{"compound": "Pd5SnTe2", "space_group": "I4/mmm", "system": "(112) surface", "method": "ML-r²SCAN", "work function Φ [eV]": 4.58}